Machine-learning estimates, not calculations

When a Mn atom at an interstitial site beside a Co_i interstitial in silicon is calculated with surrogate HSE06, the binding energy in the neutral charge state is 0.75 eV.

When the first-neighbour pair formed by one O atom in an interstitial position and an extra Na atom between lattice sites in α-quartz SiO2 is calculated with ML-estimated HSE06, the equilibrium binding energy at mid-gap is 1.99 eV.

We ran surrogate HSE06 on the 1NN complex of one S atom in place of a host N atom with Se occupying one N site in wurtzite AlN (space group P63mc) and found that its pair binding energy (S_N(+1) + Se_N(+1) → S_N–Se_N(+2)) is -0.5 eV.

We ran ML-estimated HSE06 on P substituting for Hf next to substitutional Y on the Hf sublattice in HfZrO4 (space group Pc) (an ordered alloy) and found that its equilibrium binding energy at mid-gap is 0.45 eV.

When a nearest-neighbor pair of a Se_C substitution and C replacing a Si atom in 4H-SiC (space group P63mc) is calculated with ML-predicted HSE06, the fixed-charge binding energy (q = +1) is 1.82 eV.

When a nearest-neighbor pair of Ca replacing a Hf atom and an Al_Hf substitution in o-HfO2 (space group Pca21) is calculated with ML-HSE06, the pair binding energy at total charge -1 is 1.24 eV.

We ran ML-predicted HSE06 on a nearest-neighbor pair of silicon replacing an oxygen atom and molybdenum substituting for gallium in β-Ga2O3 and found that its energy released by the reaction Mo_Ga(+1) + Si_O(+1) → Mo_Ga–Si_O(+2) is 0.9 eV.

When a vacancy of O next to interstitial Ni in monoclinic ZrO2 is calculated with ML-HSE06, the neutral complex dissociation energy is 1.06 eV.

We ran ML-HSE06 on the nearest-neighbour pair of the Ga-on-P substitution and O on the P sublattice in zinc-blende InP and found that its neutral complex dissociation energy is 1.02 eV.

When Ta on B's site next to interstitial Cu in bulk hexagonal BN is calculated with ML-predicted HSE06, the energy gain upon Ta_B(+2) + Cu_i(+1) → Ta_B–Cu_i(+3) is -0.87 eV.

When Cl in place of one O atom next to an extra, interstitial O atom in α-Al2O3 is calculated with ML-HSE06, the equilibrium binding energy at the valence band's top is -0.02 eV.

When a complex of substitutional zinc on the silicon sublattice and zirconium substituting for silicon in β-Si3N4 is calculated with ML-estimated HSE06, the binding energy of the complex formed via Zn_Si(-2) + Zr_Si(-1) → Zn_Si–Zr_Si(-3) is -0.94 eV.

When substitutional Si on the Ga site with substitutional C on the Ga site as its nearest neighbour in zinc-blende GaAs is calculated with ML-HSE06, the binding energy of the complex formed via C_Ga(-1) + Si_Ga(+1) → C_Ga–Si_Ga(0) is 0.48 eV.

We ran ML-estimated HSE06 on Ca replacing a Ga atom paired with a Cr interstitial in wurtzite GaN and found that its neutral complex dissociation energy is 3.21 eV.